Output of a DFT surrogate for materials that may not exist

ML-r²SCAN run on Se1 Ti2 (No. 63) finished: bulk modulus B = 114 GPa